Surrogate-model predictions

ML-predicted HSE06 gives an empty Hf lattice site and the O_i defect on neighbouring sites in monoclinic HfO2 a binding energy of the pair in charge state 0 of 1.94 eV.